Task: estimate the ML-r2SCAN+U result for NbSr₃O₈ [No. 8].
Answer: minimum lattice thermal conductivity 1.0 W m⁻¹ K⁻¹

Q: What does ML-r2SCAN+U give for NiCO3 [R-3]?
A: The minimum lattice thermal conductivity is 2.0 W m⁻¹ K⁻¹.

Task: estimate the ML-r2SCAN result for Ac2Sc3Ta3Ti3Zn7 [R3m] (remark: probably metallic, and in good metals electrons carry most of the heat).
Answer: minimum lattice thermal conductivity 0.69 W m⁻¹ K⁻¹

Q: What does ML-r2SCAN+U give for Pt₂P₂S₇ [No. 2]?
A: The minimum lattice thermal conductivity is 0.41 W m⁻¹ K⁻¹.

Task: estimate the ML-r2SCAN result for ThZn₁₂ [No. 139] (remark: probably metallic, and in good metals electrons carry most of the heat).
Answer: minimum lattice thermal conductivity 0.9 W m⁻¹ K⁻¹

Task: estimate the ML-r2SCAN result for Au7Sn [Fm-3m] (remark: probably metallic, and in good metals electrons carry most of the heat).
Answer: minimum lattice thermal conductivity 0.39 W m⁻¹ K⁻¹

Q: What does ML-r2SCAN give for Y₉Ho₆Ga₇Ni₈ [No. 57] (remark: probably metallic, and in good metals electrons carry most of the heat)?
A: The minimum lattice thermal conductivity is 0.65 W m⁻¹ K⁻¹.

Q: What does ML-r2SCAN+rVV10 give for Y4SnS2 [Cmcm] (remark: probably metallic, and in good metals electrons carry most of the heat)?
A: The minimum lattice thermal conductivity is 0.70 W m⁻¹ K⁻¹.

Task: estimate the ML-r2SCAN result for Y₇Si₃GeRu₂ [No. 156] (remark: probably metallic, and in good metals electrons carry most of the heat).
Answer: minimum lattice thermal conductivity 0.69 W m⁻¹ K⁻¹

Q: What does ML-r2SCAN+rVV10 give for Zr₄ZnCdSn₂Se₁₄ [No. 2]?
A: The minimum lattice thermal conductivity is 0.42 W m⁻¹ K⁻¹.

Task: estimate the ML-r2SCAN result for IrPt₂Ge₄ [No. 12] (remark: probably metallic, and in good metals electrons carry most of the heat).
Answer: minimum lattice thermal conductivity 0.78 W m⁻¹ K⁻¹

Q: What does ML-r2SCAN+U give for MnIn2Cl2F2 [C2/m]?
A: The minimum lattice thermal conductivity is 0.41 W m⁻¹ K⁻¹.

Q: What does ML-r2SCAN give for Sc₄Mg₅Rh [No. 83] (remark: probably metallic, and in good metals electrons carry most of the heat)?
A: The minimum lattice thermal conductivity is 0.83 W m⁻¹ K⁻¹.

Q: What does ML-r2SCAN give for CaMg₃Zn₈ [No. 160] (remark: probably metallic, and in good metals electrons carry most of the heat)?
A: The minimum lattice thermal conductivity is 0.8 W m⁻¹ K⁻¹.

Q: What does ML-r2SCAN+rVV10 give for TlSe₂ [No. 2]?
A: The minimum lattice thermal conductivity is 0.26 W m⁻¹ K⁻¹.

Task: estimate the ML-r2SCAN result for Ti₅TaO₆ [No. 12] (remark: probably metallic, and in good metals electrons carry most of the heat).
Answer: minimum lattice thermal conductivity 1.8 W m⁻¹ K⁻¹